compound; symmetry; functional; remark; result
I4/mmm CaO2(001) on P63mc BeO(11-20), fit 2; -; ML-r2SCAN+rVV10 with HSE06 band edges; -; valence band lineup (CaO2 measured from BeO) 1.60 eV
cubic lithium chloride (100) with a pyrochlore bismuth iridate (100) overlayer; -; ML-r2SCAN+rVV10 with HSE06 band edges; this method failed a lab check; Schottky barrier height for electrons 4.39 eV
PtCoO2 on InAs(110); -; ML-DFT-r2SCAN; -; specific interface energy γ_i -1.33 J/m^2
NiO2Hf2N2; C2/m, #12; ML-r2SCAN+rVV10; without LO-TO splitting; highest phonon wavenumber at q = 0 (without LO–TO splitting) 782 cm^-1
(31-2) ReLa8 surface; C2/m, #12; ML-DFT-r2SCAN; -; E_vac − E_F 2.90 eV
HfMg3Ti4Si4N14; C2/m; ML-DFT-r2SCAN; -; electron band mass 0.72 m_e
(001) NiMnCaP2 surface; I-4m2, #119; ML-DFT-r2SCAN; -; surface energy 0.90 J/m^2
cadmium sulfide (10-10)–Rh2Si interface; -; ML-DFT-r2SCAN; -; specific interface energy γ_i 1.24 J/m^2
Al0.1875Ga0.8125As0.3125P0.6875/Al0.5Ga0.5As0.0625P0.9375 heterojunction on AlAs0.1875P0.8125(001); -; ML-HSE06 + SOC; this method failed a lab check; valence band lineup (Al0.1875Ga0.8125As0.3125P0.6875 measured from Al0.5Ga0.5As0.0625P0.9375) 0.33 eV
Ta2Ba4O9; P-3c1, #165; ML-DD-r2SCANH with spin-orbit coupling; -; predicted E_g 6.42 eV
AlScTe3; Cmc21, #36; ML-DFT-HSE06; -; electronic dielectric constant 7.95
cubic strontium telluride (100)/ferroelectric orthorhombic hafnium oxide (100) interface; -; ML-r2SCAN+rVV10 with HSE06 band edges; -; valence band lineup (SrTe measured from HfO2) 3.48 eV
Al2ScSi; P4/mmm, #123; ML-DFT-r2SCAN; -; incompressibility 97 GPa
(010) Cu6Pt6Sr surface; Immm, #71; an ML model of the study of adsorption in HSE06 (starting from r2SCAN's structures); -; DFT-HSE06 adsorption energy of atomic hydrogen -0.85 eV
ZnBr2O6; Pa-3, #205; ML-DFT-r2SCAN; -; incompressibility 39.7 GPa
AlAs0.3125Sb0.6875/Zn0.5625Cd0.25Mg0.1875Se on GaAs(001); -; ML-HSE06 + SOC; this method failed a lab check; valence band lineup (AlAs0.3125Sb0.6875 measured from Zn0.5625Cd0.25Mg0.1875Se) 1.54 eV